Compound  Space group  Functional  Formation energy from the elements [eV atom⁻¹]
Ge2La3  C2/c  ML-r²SCAN  -0.86